formula & space group & functional & crystal density [g cm⁻³] \\
\hline
rhombohedral Sc$_{8}$Sb$_{3}$Se$_{4}$S & R$\bar{3}$m & ML-DFT-r2SCAN & 5.07 \\